Estimates, from a fitted model

For each compound: ML-estimated band gap [electron-volts]; ML-estimated bulk modulus [GPa]; ML-estimated volume per atom [Å³]; ML-estimated formation enthalpy [eV/at.]; ML-estimated indentation hardness [HV]
indium scandium bismuth telluride In0.8Sc0.2Bi4Te7 | 0.25 38.1 33.1 -0.27 78
calcium aluminum telluride CaAl4Te7 (#7) | 2.32 26.2 31.4 -0.83 245
Cs0.6Tl1.4TeS3 (#62) | 1.96 17.8 30.1 -0.41 85
La5YbNbGa3O16 | 3.55 144 13.65 -3.31 833
SrGd2Ti3O10 | 3.43 168 12.15 -3.53 906
Cs2SbS2I3 | 2.04 10.8 40.7 -0.94 61
Si0.23Sn0.77 | 0.39 55 29.8 0.02 318
Rb0.9K0.1LiMoO4 | 4.35 25.0 17.58 -2.25 227
potassium rubidium yttrium hydride KRb2YH6 | 4.25 19.1 19.62 -0.41 182
sodium terbium selenide NaTbSe2 | 2.96 40.7 25.8 -1.92 174
rubidium barium chromium oxide Rb2BaCr2O8 | 2.76 38.8 16.68 -2.29 239
Pd0.96Ni0.04ScCuS3 | 0.96 85 17.72 -1.11 316
Sn0.85In0.15Bi2Te4 | 0.25 33.9 32.8 -0.26 60
sodium gallium sulfide NaGa5S8 | 3.40 38.3 21.9 -1.02 356
calcium zinc antimonide Ca2ZnSb2 (#62) | 0.69 43.7 28.0 -0.86 310
Sc2AlV3O12 | 3.21 139 12.32 -2.96 860